Throughout this document, values are a machine-learned model's estimates of what the named functional would produce, not calculations or measurements. Some random noise has been added.

The ML-estimated HSE prediction for the pair stabilization energy (energy saved by combining two neutral defects into a neutral complex) of the 1NN complex of one Au atom in place of a host W atom with a single Li adatom in ML tungsten disulfide is 2.3 eV.
Note on an interface between Al2Mg2O5 and silicon (001) containing the Se_Si substitutional defect (remark: an idealized interface; a learned potential made the glass): interfacial segregation energy with ML-estimated r²SCAN is -0.9 eV.
[ML-estimated r²SCAN] The interface segregation energy (lowest-energy interface site minus semiconductor bulk site) for the Hf4CuSi4/SiGe (110) heterointerface hosting Zn on a host lattice site (remark: an idealized interface) is -1.2 eV.
For the work of separation after relaxation for platinum (001) on lithium tantalate (10-10) (lithium niobate structure) with Cl at 1/4 monolayer coverage between them (remark: not checked against measurements), the ML-estimated r²SCAN value is 0.2 J m-2.
The ML-estimated r²SCAN prediction for the segregation energy (minimum dopant energy over interface sites minus its energy within the semiconductor) of an interface between HfGa3 and silicon (110) containing one Al atom in an interstitial position (remark: an idealized interface) is -2.05 eV.
For a layer of chromium (110) on a substrate of Pb-terminated lead titanate (100) (tetragonal perovskite structure) with F at an areal density of 8.2 nm^-2 sandwiched between them (remark: not checked against measurements), ML-estimated r²SCAN gives the interfacial work of separation (both surfaces relaxed, impurity retained by the one that binds it more strongly) as 0.6 J m-2.
System: As occupying one Ge site at an interface site in the La0.6Al0.4O1.5/germanium (001) stack (remark: an idealized interface; a learned potential made the glass); functional: ML-estimated r²SCAN; segregation energy per atom (most stable interface position minus a position inside the semiconductor): -0.4 eV.
We consider Fe on Ge's site next to interstitial Zr in diamond-cubic Ge (Fd-3m), for which the ML-estimated HSE binding energy of the complex (> 0 is attractive) for neutral pair from neutral constituents is 2.40 eV.
For the defect-pair binding energy (all species neutral, positive for attraction) of a complex of an empty Mo lattice site and the Si_Mo substitutional defect at nearest-neighbour separation in ML molybdenum disulfide, ML-estimated HSE yields 1.22 eV.
Modelling a substitutional vanadium atom adjacent to Pd at an interstitial site in Si-I with ML-estimated HSE, one finds that the binding energy of the complex (neutral defects, positive means attraction) is about 1.8 eV.
The ML-estimated HSE value of the interstitial trapping energy (energy before capture minus energy after, neutral charge states throughout) for the complex formed when interstitial Mn joins a dopant-vacancy complex of composition B3V in Si is 3.2 eV.
The ML-estimated HSE prediction for the binding energy (energy released on pairing) for neutral pair from neutral constituents of tungsten at an interstitial site neighboring nitrogen at an interstitial site in diamond-cubic germanium is about 2.1 eV.
The ML-estimated r2SCAN+rVV10 result for the relaxed separation work of a film of indium (101) on strontium molybdate(IV) (110) (cubic perovskite structure) with Al at 1/3 monolayer coverage at the interface (remark: this method has passed no lab check, and failed one on pairs that react) is 1.7 J m-2.
The ML-estimated HSE number for the binding energy Eb for neutral defects (isolated defects minus complex) of the Ni_i–Se_P pair in zinc-blende InP (#216) is 0.3 eV.
The ML-estimated HSE data give the pair binding energy (energy of the isolated neutral defects minus that of the neutral pair) for a single Ba atom replacing W adjacent to a vacant W site in ML tungsten diselenide as 1.88 eV.
Here the relaxed interfacial work of separation for the silver (111)/pentatitanium trisilicide (10-10) (Mn5Si3 structure) interface with 7.3 atoms of S per square nanometre (remark: not checked against measurements) is given by ML-estimated r²SCAN as 0.5 J m-2.
